Values estimated by a neural network for real and hypothetical materials (not first-principles results):

crystal, space group, system, functional, result
KRb2LaSc2Te6, P1, -, ML-HSE06 hybrid DFT, predicted band gap 1.81 eV
tetragonal ZnAl₂GeN₄ (102), I4̄2m, from the bulk band edges, ML-r2SCAN meta-GGA, valence band maximum below the vacuum level 6.29 eV